Calculated results with some random noise added

Calculations on a cadmium substitutional on gallium adjacent to a calcium substitutional on gallium in gallium nitride with approximate HSE06 yield a complex binding energy for (Ca(Ga)-Cd(Ga))[-2] formed from Ca(Ga)[-1] + Cd(Ga)[-1] (energy released on pairing) of -0.56 eV.
With approximate HSE06, we obtain for a scandium substitutional on aluminum adjacent to a boron substitutional on aluminum in aluminum nitride a complex binding energy for neutral pair from neutral constituents (energy released on pairing) of -0.12 eV.
Calculations on Sr on Hf's site next to W on Hf's site in monoclinic HfO2 (space group P21/c) with approximate HSE06 yield a complex binding energy for (Sr(Hf)-W(Hf))[-2] formed from Sr(Hf)[-2] + W(Hf)[0] (energy released on pairing) of 0.32 eV.
Calculations on S on O's site next to a vacancy of Zn in wurtzite ZnO (space group P63mc) with approximate HSE06 (remark: S_O–v_Zn can rearrange into a lower defect) yield an ε(+1/0) − Ev of 0.87 eV.
With approximate HSE06, we obtain for a vacancy on the oxygen sublattice adjacent to a zinc substitutional on aluminum in alpha-alumina (space group R-3c, rhombohedral) a complex binding energy for (Zn(Al)-V(O))[0] formed from Zn(Al)[-1] + V(O)[+1] (energy released on pairing) of 0.93 eV.
Calculations on a chlorine substitutional on oxygen adjacent to a carbon substitutional on oxygen in monoclinic zirconia (space group P2_1/c, monoclinic) with approximate HSE06 (remark: a level of C_O–Cl_O may be missing) yield a complex binding energy for (C(O)-Cl(O))[+3] formed from C(O)[+2] + Cl(O)[+1] (energy released on pairing) of 0.19 eV.
Calculations on Ge on Si's site next to Sc on Si's site in 4H-SiC (space group P63mc) with approximate HSE06 yield a complex binding energy for neutral pair from neutral constituents (energy released on pairing) of 0.02 eV.
Calculations on a germanium substitutional on yttrium adjacent to a calcium substitutional on yttrium in cubic yttrium oxide (space group Ia-3, cubic) with approximate HSE06 yield an ε(+1/0) − Ev of 1.18 eV.
With approximate HSE06, we obtain for a hafnium substitutional on silicon adjacent to a hafnium substitutional on silicon in α-quartz silica a complex binding energy for (Hf(Si)-Hf(Si))[+1] formed from Hf(Si)[0] + Hf(Si)[0] + h⁺ (energy released on pairing) of 0.34 eV.
With approximate HSE06, we obtain for Fe on Ga's site next to Li on Ga's site in β-Ga2O3 (space group C2/m) a complex binding energy for (Fe(Ga)-Li(Ga))[0] formed from Fe(Ga)[0] + Li(Ga)[0] (energy released on pairing) of 0.44 eV.
With approximate HSE06, we obtain for a tantalum substitutional on tungsten adjacent to an oxygen substitutional on selenium in 2H-tungsten diselenide (space group P6_3/mmc, hexagonal) a complex binding energy for (O(Se)-Ta(W))[-1] formed from O(Se)[0] + Ta(W)[-1] (energy released on pairing) of 0.17 eV.
Calculations on a silicon substitutional on hafnium adjacent to a lanthanum substitutional on hafnium in HZO (space group Pc, monoclinic) (an ordered alloy) with approximate HSE06 (remark: the host may rearrange around La_Hf–Si_Hf(+1); the host may rearrange around La_Hf–Si_Hf(+2)) yield an Ec − ε(+2/+1) of 5.31 eV.
Calculations on Ti on In's site next to a vacancy of In in bixbyite In2O3 (space group Ia-3) with approximate HSE06 (remark: the host may rearrange around Ti_In–v_In(+2); the host may rearrange around Ti_In–v_In(+1)) yield an ε(+2/+1) − Ev of 0.69 eV.
With approximate HSE06, we obtain for interstitial lithium adjacent to a substitutional aluminum atom in germanium a complex binding energy for neutral pair from neutral constituents (energy released on pairing) of 1.26 eV.
Calculations on a silicon substitutional on indium adjacent to phosphorus on the indium site in indium phosphide with approximate HSE06 yield an ε(+3/+2) − Ev of 0.09 eV.
Calculations on Ti on Hf's site next to a vacancy of Si in HfSiO4 (space group I41/amd) with approximate HSE06 (remark: Ti_Hf–v_Si can rearrange into a lower defect) yield an ε(-1/-3) − Ev of 3.13 eV.